Estimated by a model fitted to DFT

Compound & Theory & Work of separation [J/m²] \\
\hline
pyrite-type RuTe2(110)/SiC(110) (F-43m) stack & ML-predicted r2SCAN+rVV10 & 1.43 \\
cubic LaRu2(100)/L10 MnPt(001) stack & ML-predicted r2SCAN+rVV10 & 3.93 \\